Rough figures, taken from calculations and perturbed at random

approximate HSE06 gives N at an interstitial site paired with one N atom in an interstitial position at nearest-neighbour distance in monoclinic HfO2 a 0/-1 level, VBM-referenced of 3.15 eV.